Machine-learning estimates, not calculations

- Y2O3 (Ia-3), Mn migration by the interstitial mechanism, bixbyite, charge 0: surrogate r²SCAN migration barrier 0.7 eV
- diamond-cubic Si (Fd3̄m), Clᵢ diffusion, q = -1: surrogate r²SCAN migration barrier 1.1 eV
- SiC (P63mc), In migration by the interstitial mechanism, 4H, charge 0: surrogate r²SCAN migration barrier 1.94 eV
- hexagonal La₂O₃ (P3̄m1), Taᵢ diffusion, q = +5: ML-predicted r²SCAN migration barrier 1.97 eV
- zinc-blende AlAs (F4̄3m), Caᵢ diffusion, q = +2: estimated r²SCAN migration barrier 1.47 eV
- ZrO2 (P42/nmc), vanadium migration by the interstitial mechanism, tetragonal, charge +3: surrogate HSE06 migration barrier 2.14 eV
- ordered zinc-blende In₀.₅Ga₀.₅As (P4̄m2), Heᵢ diffusion, q = +2: ML-predicted r²SCAN migration barrier 0.71 eV
- ZnTe (F-43m), Pd migration by the interstitial mechanism, zinc-blende, charge +2: surrogate HSE06 migration barrier 0.69 eV